Estimates from a network trained on simulations for known or invented materials (not calculations)

Crystal, Space group, Functional, Remark, Result
"amorphous TiO2-Nb2O5-Y2O3 (25.8 mol% Nb2O5 and 3.2 mol% Y2O3, balance TiO2)", -, ML-r2SCAN+rVV10, a learned potential made the glass, elastic modulus 99 GPa
ScPtGe, #62, ML-r2SCAN, -, intrinsic resistivity at 300 K 38.4 uOhm cm